The following values are all machine-learning estimates of the named functional's results, rather than calculations or measurements. Some random noise has been added.

When the (Cr_Ge–F_Si) defect complex in zinc-blende Si₀.₅Ge₀.₅ (an ordered alloy) is treated with ML-predicted DFT-HSE06, the pair binding energy (neutral defects, energy cost of separating the pair) is 2.08 eV.
The table lists the ML-predicted DFT-r2SCAN segregation energy per atom (most stable interface position minus a position inside the semiconductor) for one antimony atom in place of a host Si atom at the interface of Si (110) with an overlayer of Os (hcp) (remark: an idealized interface) as -0.6 eV.
We report the ML-predicted DFT-HSE06 capture energy (drop in energy on adding one neutral interstitial to the neutral cluster) for an extra niobium atom between lattice sites bound to the vacancy-centred Zn2V cluster in Si-I as about 2.3 eV.
The ML-predicted r2SCAN+rVV10 result for the work of separation of an interface holding oxygen at a dose of 3.1e14 cm^-2 between NiAl (110) and Mo2C (111) (remark: this method has passed no lab check, and failed one on pairs that react) is 2.29 J m⁻².
